# Approximate values from a learned model for known or invented materials (not first-principles results)

Crystal, Symmetry, Case, Functional, Ionization potential [eV]
CaPdO3, Cmcm, "(112) surface, from the bulk band edges", ML-HSE, 6.0
monoclinic CaGa2O4 (101) surface, P2/m, from the bulk band edges, ML-HSE, 7.3
RbRhTe2, P-3m1, "(10-10) surface, from the bulk band edges", ML-HSE, 4.1
trigonal Mg2ZnSbAs (0001) surface, P3m1, from the bulk band edges, ML-r2SCAN+rVV10, 3.9
tetragonal Ba3Fe2O6 (001) surface, I4/mmm, from the bulk band edges, ML-HSE, 4.4
trigonal Rb3TaGeRu2O10 (0001) surface, P-31c, from the bulk band edges, ML-HSE, 3.3
Sr2YRuO6, P21/c, "(101) surface, from the bulk band edges", ML-HSE, 4.5
cubic La2N3 (211) surface, I-43d, from the bulk band edges, ML-HSE, 2.8